# Values estimated by a neural network for materials that may not exist

C4Sb4S3 [Pbcn, No. 60] was studied in ML-r2SCAN+rVV10, where its bulk modulus B0 equals 31.8 GPa.
rubidium dysprosium sulfate [Pnna, No. 52] (at 300 K) was studied in ML-DFT (r2SCAN), where its isotopically pure lattice thermal conductivity equals 1.42 W m⁻¹ K⁻¹.
Within ML-DFT (r2SCAN), KSrBP2O8 [P-1, No. 2] is found to have a ΔEf of -2.77 eV/atom.
Within ML-DFT (r2SCAN), the BiNi2CrO6(0001) surface [R3, No. 146] is found to have a NH3 adsorption energy (r2SCAN) of -1.12 eV.
Within ML-r2SCAN+rVV10, cerium monotelluride [Fm-3m, No. 225] is found to have a ΔEf of -1.70 eV/atom.
V3Pt on top of AlGaSb2(001) was studied in ML-r2SCAN with HSE06 band edges (remark: this method failed a lab check), where its n-type Schottky barrier height equals 0.59 eV.
KC2O2N5 [Pccn] was studied in ML-DFT (r2SCAN) (remark: without LO-TO splitting), where its highest phonon wavenumber at q = 0 (without LO–TO splitting) equals 1913 cm-1.
Sr6TaCu2Sb3O18 [C2/m, No. 12] was studied in ML-DFT (r2SCAN), where its bulk modulus B0 equals 144 GPa.
the K2GeSe3(001) surface [P-1, No. 2] (from the bulk band edges) was studied in ML-r2SCAN+rVV10, where its ionization energy equals 5.00 eV.
the spinel-type ZnGa2O4(001)–Sn(100) interface was studied in ML-r2SCAN+rVV10 with HSE06 band edges, where its n-type Schottky barrier height equals 0.63 eV.
Within ML-r2SCAN+rVV10, amorphous Zn22As17In24Se37 (remark: a learned potential made the glass) is found to have a formation energy of -0.46 eV/atom.
the Ni3Pd2(0001) surface [P-3m1, No. 164] was studied in ML-DFT (r2SCAN), where its Ead of H using r²SCAN equals -0.23 eV.
manganese in molybdenum at 750 K was studied in ML-DFT (r2SCAN), where its intergranular segregation free energy equals -0.38 eV.
Zr5Pt [Cmmm, No. 65] was studied in ML-DFT (r2SCAN), where its plasma frequency ωp equals 3.65 eV.
Within ML-r2SCAN+U, the (10-17) surface of Li2MgMnF6 [R3] is found to have an ionization energy of 6.03 eV.
Within ML-DFT (r2SCAN), the (001) surface of SrY15Si16 [Cmm2] is found to have a surface energy of 1.04 J m⁻².